Machine-learning estimates for real and hypothetical materials.

crystal & space group & system & functional & dissolution energy from the elemental solute [eV] \\
\hline
C & P63/mmc & dilute Sn solute & ML-r2SCAN+rVV10 & 7.28 \\
cubic tin (Sn) & Fd$\bar{3}$m & dilute Al dopant & ML-r²SCAN & 0.39 \\
P & Cmce & dilute S solute & ML-r2SCAN+rVV10 & 0.26 \\
niobium (Nb) & - & dilute Mo dopant & ML-r²SCAN & -0.27 \\
Ru & P63/mmc & dilute Cu solute & ML-r²SCAN & 0.90 \\
hexagonal hafnium (Hf) & P6$_3$/mmc & dilute Si dopant & ML-r²SCAN & -0.59 \\
bcc copper & - & dilute Ga dopant & ML-r²SCAN & -0.44 \\
hexagonal magnesium (Mg) & P6$_3$/mmc & dilute Y dopant & ML-r²SCAN & 0.15 \\